Estimates, from a fitted model

For each compound: ML-estimated heat conductivity [W m⁻¹ K⁻¹]; ML-estimated bulk modulus B [GPa]
barium praseodymium fluoride (Ba0.999Pr0.001F2.001) 6.6, 57
Mg2Ge0.1Si0.9 (#225) 4.65, 55
Hg0.9Cd0.1Te 0.93, 43.6
calcium holmium niobium oxide (Ca2HoNbO6) 2.23, 145
Ga2GeS6Sr 1.01, 43.6
intermetallic Al0.8Ga0.2 120, 76
europium zinc cadmium arsenide (Eu2Zn0.4Cd0.6As2) 1.19, 51
thallium aluminum sulfide (TlAlS2) 1.05, 33.2
Rb3Bi2I6Cl3 0.236, 13.6
rubidium tetrafluorobromate (RbBrF4) (#140) 0.71, 14.9
sodium silver indium selenide (Na0.9Ag0.1InSe2) 0.86, 34.2
intermetallic CoMoRu 22.1, 277
AgNb3(BiO3)4 1.11, 98
terbium vanadium oxide (Tb3VO7) 1.41, 138
Cl7MoN3OS2 1.27, 11.3
yttrium palladium carbide (YPdC) 12.2, 138
thallium tin sulfide (Tl8SnS6) 0.419, 20.6
C3Co2Ge3 22.2, 153
Mg2Sn0.44Si0.56 4.07, 49.1
thallium potassium sulfide (Tl0.8K1.2S) 1.14, 18.9
beryllium antimonide (BeSb2) 12.2, 57
indium magnesium telluride (InMg2Te2) 1.67, 30.8
GaGeS 11.0, 36.9
AsGaSbTl 2.67, 59
calcium erbium gallium oxide (Ca4ErGa3O10) 2.58, 113
MgCuO2 10.3, 133
Mg2RhSb2 10.6, 69
Cu3NbS3.93Se0.07 3.82, 43.1
Mo5P2.84B0.16 12.3, 252
Ga2O5Si 6.5, 147
MgCrBi 3.24, 47.9
zirconium titanium nickel antimonide (Zr0.5Ti0.5NiSb) 4.65, 113